Values estimated by a neural network for known or invented materials

## monolayer SnSe on CoSi2(111)
ML-r²SCAN+rVV10 results
unrelaxed work of adhesion: 0.94 J/m²

## β-AlGaO$_{3}$/β-Al$_{0.5}$In$_{0.25}$Ga$_{1.25}$O$_{3}$, strained to β-Al$_{0.25}$Ga$_{1.75}$O$_{3}$ (010)
an ML model of a dielectric-dependent hybrid with spin–orbit coupling results
remark: this method failed a lab check
CBO (β-Al$_{0.5}$In$_{0.25}$Ga$_{1.25}$O$_{3}$ − β-AlGaO$_{3}$): -0.90 eV

## Ce(111) on rhombohedral trifluoride-type AlF$_{3}$(11$\bar{2}$0)
ML-r²SCAN+rVV10 with HSE06 band edges results
n-type Schottky barrier height: 2.36 eV

## CoSi$_{2}$(110)/ZrSe$_{2}$ monolayer contact
ML-r²SCAN+rVV10 results
unrelaxed work of adhesion: 0.76 J/m²

## Pt$_{3}$Mg$_{4}$Ge in P$\bar{3}$
ML-r2SCAN meta-GGA results
G: 39.9 GPa

## Mg$_{13}$Mn$_{24}$In$_{4}$Cu$_{4}$Ag$_{13}$(001) in C2/m
ML-r2SCAN meta-GGA results
work function: 4.04 eV

## HfTiCoSi2 in C2/m
ML-r2SCAN meta-GGA results
bare plasma frequency ω$_{pl}$: 2.24 eV

## Rb$_{2}$HfZrNpS$_{6}$ in I4/mmm
ML-HSE06 hybrid DFT results
estimated band gap: 0.00 eV

## Sb in R$\bar{3}$m, W as a dilute alloying solute
ML-r²SCAN+rVV10 results
enthalpy of solution from the pure element: 3.23 eV

## Sc$_{12}$Ta$_{4}$Nb$_{5}$Pt$_{15}$ in I4/m
ML-r2SCAN meta-GGA results
ρ(300 K): 49 micro-ohm cm

## AgInTe$_{2}$ in Pna2$_{1}$, neutral Te monovacancy ($\mathrm{V_{Te}}$), Te-rich
ML-r2SCAN meta-GGA results
E$_{f}$: 1.98 eV

## PbBeS2 in Pna21, Li on Be's site, in the growth that favours it most
ML-r²SCAN with HSE06 band edges results
remark: further charges may be stable
E$_{form}$ (E$_{F}$ at midgap): -0.20 eV

## P63/mmc indium monoselenide (0001) covered by I-42m copper zinc germanium sulfide (110)
ML-r²SCAN+rVV10 results
remark: this method failed a lab check
work of separation W$_{sep}$: 0.25 J/m²

## Sr3Y2O6 in C222, Mg on Y's site, in the growth that favours it most
ML-r²SCAN with HSE06 band edges results
remark: further charges may be stable
E$_{form}$ (E$_{F}$ at midgap): 0.23 eV

## MgAl$_{2}$O$_{4}$(110) (Fd$\bar{3}$m)/Na$_{2}$Se(110) (Fm$\bar{3}$m) heterostructure
ML-r²SCAN+rVV10 with HSE06 band edges results
VBO (MgAl$_{2}$O$_{4}$ − Na$_{2}$Se): -2.21 eV

## a-Fe–Sb (40 at.% Fe and 60 at.% Sb)
ML-r²SCAN with HSE06's shift results
remark: a learned potential made the glass; this method failed a lab check
estimated Tauc gap: 1.40 eV